- HfTl on amorphous ZrO2 with 7 O/nm² between them: ML-r²SCAN (remark: a learned potential made the glass; this method failed a lab check) effective work function of the metal on the dielectric 3.8 eV
- crystalline Mo3AlC4 on amorphous Al2O3 with 7 O/nm² between them: ML-r²SCAN (remark: a learned potential made the glass; this method failed a lab check) effective work function of the metal on the dielectric 4.6 eV
- Bi₃Mn–ZrO₂ interface: ML-r²SCAN (remark: a learned potential made the glass; this method failed a lab check) effective work function of the metal on the dielectric 4.3 eV
- largely disordered Cd₃Ca–ZrO₂ interface, interfacial oxygen 7 nm⁻²: ML-r²SCAN (remark: a learned potential made the glass; this method failed a lab check) effective work function of the metal on the dielectric 4.2 eV
- crystalline Ta₃V–Al₂O₃ interface: ML-r²SCAN (remark: a learned potential made the glass; this method failed a lab check) effective work function of the metal on the dielectric 4.0 eV
- crystalline NbAlN₂–HfO₂ interface: ML-r²SCAN (remark: a learned potential made the glass; this method failed a lab check) effective work function of the metal on the dielectric 3.9 eV
- Nb₃Mo–Al₂O₃ interface: ML-r²SCAN (remark: a learned potential made the glass; this method failed a lab check) effective work function of the metal on the dielectric 3.9 eV
- largely disordered LuRh–Al₂O₃ interface: ML-r²SCAN (remark: a learned potential made the glass; this method failed a lab check) effective work function of the metal on the dielectric 3.5 eV
- GaCo–HfO₂ interface: ML-r²SCAN (remark: a learned potential made the glass; this method failed a lab check) effective work function of the metal on the dielectric 4.0 eV
- crystalline Zr₃Tc–ZrO₂ interface, interfacial oxygen 7 nm⁻²: ML-r²SCAN (remark: a learned potential made the glass; this method failed a lab check) effective work function of the metal on the dielectric 3.5 eV
- crystalline Pd₃Hf–HfO₂ interface: ML-r²SCAN (remark: a learned potential made the glass; this method failed a lab check) effective work function of the metal on the dielectric 4.2 eV
- largely disordered Pb₃Zr–ZrO₂ interface, interfacial oxygen 2 nm⁻²: ML-r²SCAN (remark: a learned potential made the glass; this method failed a lab check) effective work function of the metal on the dielectric 3.8 eV
- largely disordered Al₃Mg–Al₂O₃ interface: ML-r²SCAN (remark: a learned potential made the glass; this method failed a lab check) effective work function of the metal on the dielectric 3.4 eV
- AuCu–HfO₂ interface: ML-r²SCAN (remark: a learned potential made the glass; this method failed a lab check) effective work function of the metal on the dielectric 4.4 eV
- Hf₃Ti–ZrO₂ interface, interfacial oxygen 7 nm⁻²: ML-r²SCAN (remark: a learned potential made the glass; this method failed a lab check) effective work function of the metal on the dielectric 3.6 eV
- Co₃Os–HfSiO₄ interface: ML-r²SCAN (remark: a learned potential made the glass; this method failed a lab check) effective work function of the metal on the dielectric 4.5 eV
- Mn₃Mo–SiO₂ interface: ML-r²SCAN (remark: a learned potential made the glass; this method failed a lab check) effective work function of the metal on the dielectric 4.1 eV
- largely disordered AlAu–Al₂O₃ interface, interfacial oxygen 4.5 nm⁻²: ML-r²SCAN (remark: a learned potential made the glass; this method failed a lab check) effective work function of the metal on the dielectric 4.2 eV
- SrHf on amorphous HfO2: ML-r²SCAN (remark: a learned potential made the glass; this method failed a lab check) effective work function of the metal on the dielectric 3.3 eV
- BeZr–SiO₂ interface: ML-r²SCAN (remark: a learned potential made the glass; this method failed a lab check) effective work function of the metal on the dielectric 3.6 eV
- Ir₃Sr–HfSiO₄ interface: ML-r²SCAN (remark: a learned potential made the glass; this method failed a lab check) effective work function of the metal on the dielectric 3.8 eV
- crystalline Al₃WN₄–ZrO₂ interface: ML-r²SCAN (remark: a learned potential made the glass; this method failed a lab check) effective work function of the metal on the dielectric 3.7 eV
- AuCa on amorphous ZrO2: ML-r²SCAN (remark: a learned potential made the glass; this method failed a lab check) effective work function of the metal on the dielectric 3.6 eV
- Au₃La–Al₂O₃ interface: ML-r²SCAN (remark: a learned potential made the glass; this method failed a lab check) effective work function of the metal on the dielectric 3.8 eV